Values estimated by a neural network for real and hypothetical materials (not simulated directly).

With ML-r2SCAN meta-GGA, we obtain for the (101) surface of Y5Ir in C2/m a work function of 3.2 eV.

With ML-r2SCAN meta-GGA, we obtain for Pt$_2$CaBa$_2$ (301) in P4/mbm a work function of 2.4 eV.

With ML-r2SCAN meta-GGA, we obtain for IrTaGe (101) in Pnma a work function of 4.5 eV.

Calculations on MoTi$_5$N$_6$ (001) in P4/mmm with ML-r2SCAN meta-GGA yield a work function of 2.9 eV.